Properties predicted by machine learning.

[ML-r2SCAN+rVV10] cubic BaF2(110)/tetragonal PbTiO3(100): interfacial dipole energy = -1.52 eV
[ML-r2SCAN+rVV10] orthorhombic CaZrO3(010)/cubic NaCl(100): interfacial dipole energy = -0.11 eV
[ML-r2SCAN+rVV10] trigonal SrMg2Sb2(10-11)/tetragonal Ca4P2O(001): interfacial dipole energy = 0.61 eV
[ML-r2SCAN+rVV10] rhombohedral ZrCl2(0001)/rhombohedral Ba3V2O8(0001): interfacial dipole energy = 0.33 eV
[ML-r2SCAN+rVV10] tetragonal PbClF(001)/cubic AlAs(110): interfacial dipole energy = -0.48 eV
[ML-r2SCAN+rVV10] cubic Cs2PtCl6(111)/hexagonal InN(0001)A: interfacial dipole energy = 0.49 eV
[ML-r2SCAN+rVV10] cubic Pt(111)/orthorhombic Ta3N5(001): interfacial dipole energy = 1.79 eV
[ML-r2SCAN+rVV10] cubic LiF(100)/orthorhombic ScAlO3(001): interfacial dipole energy = -1.60 eV
[ML-r2SCAN+rVV10] cubic LiCl(100)/tetragonal ZnIn2Te4(100): interfacial dipole energy = 0.17 eV
[ML-r2SCAN+rVV10] orthorhombic Cu3Al(001)/tetragonal K2HgO2(001): interfacial dipole energy = 1.82 eV
[ML-r2SCAN+rVV10] hexagonal CrSb(10-10)/cubic Si(100), lattice match 2: interfacial dipole energy = 0.09 eV
[ML-r2SCAN+rVV10] R-3m RbTbS2(10-14) on P-4m2 Ga2AsP(100) [zincblende (110)]: interfacial dipole energy = -1.53 eV
[ML-r2SCAN+rVV10] cubic BaSe(100)/hexagonal CdS(10-10): interfacial dipole energy = -1.73 eV
[ML-r2SCAN+rVV10] cubic Cu3VSe4(110)/orthorhombic LiB3O5(100): interfacial dipole energy = 0.48 eV
[ML-r2SCAN+rVV10] I41/a CaWO4(001) on R-3 MgTiO3(10-14): interfacial dipole energy = -0.18 eV
[ML-r2SCAN+rVV10] hexagonal LaCu2(10-11)/cubic LiZnN(110): interfacial dipole energy = 0.06 eV
[ML-r2SCAN+rVV10] rhombohedral MoS2(0001)/cubic GaAs(100): interfacial dipole energy = -0.02 eV
[ML-r2SCAN+rVV10] tetragonal LaOCl(001)/orthorhombic AlInN2(100) [wurtzite (11-20)]: interfacial dipole energy = -0.25 eV
[ML-r2SCAN+rVV10] hexagonal Mg(10-10)/monoclinic Cu2GeSe3(010): interfacial dipole energy = -1.09 eV
[ML-r2SCAN+rVV10] tetragonal BiOBr(001)/orthorhombic AgCu2PS4(010): interfacial dipole energy = -0.08 eV
[ML-r2SCAN+rVV10] Pbcn W2C(101) on P21/m V2O5(001): interfacial dipole energy = -3.03 eV
[ML-r2SCAN+rVV10] rhombohedral RbLuSe2(10-14)/rhombohedral Al2O3(01-12): interfacial dipole energy = -0.35 eV
[ML-r2SCAN+rVV10] hexagonal Ti3SiC2(10-12)/rhombohedral InSe(0001): interfacial dipole energy = -0.67 eV
[ML-r2SCAN+rVV10] cubic LiZnN(110)/orthorhombic Ca2Ge(100), lattice match 2: interfacial dipole energy = 0.79 eV
[ML-r2SCAN+rVV10] tetragonal MoO2(001)/cubic InSb(110), lattice match 2: interfacial dipole energy = -0.10 eV
[ML-r2SCAN+rVV10] monoclinic InNbO4(010)/hexagonal InGaO3(0001): interfacial dipole energy = -0.23 eV
[ML-r2SCAN+rVV10] tetragonal Cu2ZnSnS4(100)/cubic InAs(110): interfacial dipole energy = 0.65 eV
[ML-r2SCAN+rVV10] hexagonal HfB2(10-11)/tetragonal AlInP2(100) [zincblende (110)]: interfacial dipole energy = -0.15 eV
[ML-r2SCAN+rVV10] cubic Cu2O(111)/monoclinic AlNbO4(001), lattice match 2: interfacial dipole energy = 0.42 eV
[ML-r2SCAN+rVV10] P63/mmc Ru(0001) on I4/mmm Sr4P2O(001): interfacial dipole energy = 3.11 eV
[ML-r2SCAN+rVV10] cubic Mg3NF3(100)/orthorhombic CaCl2(010): interfacial dipole energy = -1.61 eV
[ML-r2SCAN+rVV10] Fm-3m Cu(100) on R3m MoS2(0001): interfacial dipole energy = -0.19 eV